Values estimated by a neural network (not simulated directly)

[ML-r2SCAN, quasi-harmonic to first order] Y3La3Ca3B4O18 (Cmm2, No. 35): direction-averaged linear expansion coefficient α_L(300 K) computed with the r2SCAN functional = 9.0 10⁻⁶/K
[ML-r2SCAN+U] niobium monoxide (NbO) (P-62m, No. 189): mean linear CTE at 300 K = 5.7 10⁻⁶/K